A fitted model's guesses for known or invented materials (not first-principles results).

## In(001) contact to single-layer GaTe
ML-r2SCAN+rVV10 results
rigid work of separation: 0.31 J/m^2

## PtTe₂ contact to single-layer HfSe₂
ML-r2SCAN+rVV10 results
rigid work of separation: 0.26 J/m^2

## Co(0001) contact to single-layer BiOCl
ML-r2SCAN+rVV10 results
rigid work of separation: 0.46 J/m^2

## 1T-TaS₂ contact to single-layer BiOBr
ML-r2SCAN+rVV10 results
rigid work of separation: 0.24 J/m^2

## HfSiS contact to single-layer PdSe₂
ML-r2SCAN+rVV10 results
rigid work of separation: 0.27 J/m^2

## monolayer GaSe on W(111)
ML-r2SCAN+rVV10 results
rigid work of separation: 3.66 J/m^2

## monolayer WS2 on Sb(0001)
ML-r2SCAN+rVV10 results
rigid work of separation: 0.25 J/m^2

## W(100) contact to single-layer Sb₂Te₃
ML-r2SCAN+rVV10 results
rigid work of separation: 4.44 J/m^2

## Bi(011̄2) contact to single-layer HfS₂
ML-r2SCAN+rVV10 results
rigid work of separation: 0.34 J/m^2

## Pt₃Sn(111) contact to single-layer antimonene
ML-r2SCAN+rVV10 results
rigid work of separation: 1.66 J/m^2

## monolayer SnS2 on HfSiS
ML-r2SCAN+rVV10 results
rigid work of separation: 0.24 J/m^2

## Al(100) contact to single-layer HfSe₂
ML-r2SCAN+rVV10 results
rigid work of separation: 0.38 J/m^2

## NbS₂ contact to single-layer SnS
ML-r2SCAN+rVV10 results
rigid work of separation: 0.49 J/m^2

## Cu₃Au(111) contact to single-layer h-BN
ML-r2SCAN+rVV10 results
rigid work of separation: 0.41 J/m^2

## W(110) contact to single-layer WSi₂N₄
ML-r2SCAN+rVV10 results
rigid work of separation: 0.42 J/m^2

## monolayer ZrS3 on Au(110)
ML-r2SCAN+rVV10 results
rigid work of separation: 0.71 J/m^2